Approximate values from a learned model (not simulated directly).

ML-r²SCAN+rVV10 run on CrP2Se7Tl in C2 finished: predicted band gap in the presence of spin-orbit coupling = 1.4 eV